Surrogate-model predictions for real and hypothetical materials (not calculations).

With ML-r2SCAN, we obtain for amorphous Ta0.51Si0.29Y0.2O1.97N0.13 (remark: a learned potential made the glass) an energy of formation of -2.98 eV/atom.